A fitted model's guesses for possibly hypothetical materials (not simulated directly)

| Crystal | Space group | System | Functional | Remark | Result |
|---|---|---|---|---|---|
| O8Pt3Sr2 | No. 166 | - | ML-r2SCAN meta-GGA | - | estimated lowest direct bandgap 1.37 eV |
| CaCrF10MnRbZn | No. 9 | - | ML-HSE06 hybrid DFT | - | electronic dipole polarizability 14.2 Å³ per formula unit |
| InMn2Ni3 | No. 147 | - | ML-r2SCAN meta-GGA | - | absorption cross section per unit volume of a small sphere in water from 400 to 700 nm 19.3 μm²/μm³ |
| As6FeO24Ti4 | No. 2 | - | ML-r²SCAN+U | - | vibrational Helmholtz free energy at 50 K 77.5 meV/atom |
| Co3NiW2 | No. 145 | - | ML-r2SCAN meta-GGA | - | imaginary part of the dielectric constant at a wavelength of 633 nm 33.7 |
| B2RuTc2Ti4W | No. 11 | - | ML-r2SCAN meta-GGA | - | magnetic moment 0.000 μB/atom |
| cubic double perovskite Ba2O6TaY | - | - | ML-r²SCAN+U+rVV10 | - | vibrational Helmholtz free energy at 298 K 11 meV/atom |
| Hf12Zn2SiNi3 | Pmmm | - | ML-r2SCAN meta-GGA | - | interband imaginary permittivity ε″ at 1.25 eV 33.6 |
| CsSc6Te4 | No. 99 | - | ML-r2SCAN meta-GGA | - | largest principal plasma frequency 2.45 eV |
| In0.0625Ga0.9375Sb/In0.1875Al0.8125Sb heterostructure grown on InAs(110) | - | - | ML-HSE06 + SOC | - | estimated band gap Eg of In0.1875Al0.8125Sb 1.16 eV |
| Hf8Ti4Si3N9 | P-1 | - | ML-r2SCAN meta-GGA | - | interband imaginary permittivity ε″ at 1.25 eV 31.4 |
| AgGe2Sn5 | No. 71 | - | ML-r2SCAN meta-GGA | - | interband imaginary permittivity ε″ at 1 eV 71 |
| K2Se3WO12 | P-1 | - | ML-r²SCAN+U shifted to the HSE06 gap | - | Abbe number (νd) 26.2 |
| Fe5Pd4Rh | No. 123 | - | ML-r2SCAN meta-GGA | - | C13 156 GPa |
| Nd2ThPt2 | R-3 | - | ML-r2SCAN meta-GGA | - | spin-orbit-corrected cohesive energy E_coh 5.78 eV/atom |
| Ag2S3Si | No. 36 | point defect Si_{i}, under the most favorable growth conditions for the defect | ML-r²SCAN with HSE06 band edges | further charges may be stable | formation energy E_f of the defect with charge -1 for a Fermi level at the top of the valence band 4.55 eV |
| Cr3RbS3 | No. 1 | - | ML-r2SCAN meta-GGA | - | CB1–CB2 separation within the CBM spin channel 0.08 eV |
| Pnma Ru2Si(001) on I4/mmm SrGa4(112) | - | - | ML-r²SCAN+rVV10 | - | work function of Ru2Si minus that of SrGa4 0.78 eV |
| C6H6BrCdPO3 | No. 2 | - | ML-r²SCAN+rVV10 | - | κph,min 0.660 W/(m·K) |
| Ca6Rh2O | Fm-3m | - | ML-r2SCAN meta-GGA | - | longitudinal acoustic velocity 4.52 km/s |
| CPtSm | No. 40 | - | ML-r2SCAN meta-GGA | - | reflectivity at 450 nm 37.5 % |
| Ga4MgSr2Zn3 | No. 115 | - | ML-r2SCAN meta-GGA | - | largest principal plasma frequency 5.84 eV |
| Ge3In6Ni12SnV2 | No. 64 | - | ML-r2SCAN meta-GGA | - | C44 58.1 GPa |
| BiGaO7Y2 | No. 74 | - | ML-r2SCAN meta-GGA | - | CB1–CB2 separation 2.06 eV |